Estimates, from a fitted model

Columns: ML-estimated energy gap [eV]; ML-estimated highest phonon frequency [cm⁻¹]; ML-estimated Debye temperature [K]
CeCs2H6 = 3.06 1493 193
Cu3ZrO4 = 1.93 685 362
MgGeO2 = 3.38 681 445
BiAlZnO4 (Pnma) = 3.02 820 382
ZnTiSb4 = 0.15 238 254
Cu2ZnSn0.08Ge0.92S4 = 2.06 386 344
BaFe4MgO8 = 2.52 811 427
Hf0.9Ti1.1O4 = 3.52 823 522
Cs2Ge1.85Si0.15O5 = 5.16 961 240
Al0.96Ga0.04As0.56Sb0.44 = 1.64 376 337
TaBaPO2 = 1.06 610 352
WZnS4 = 2.09 475 208
Eu3Bi4S8.55Se0.45 = 1.04 262 208
Al0.51Ga0.49N = 4.57 757 751
CdH6C4S3.4P0.6O2 = 3.10 3086 212
Sr0.99Ca0.01Cl2 = 7.46 193 242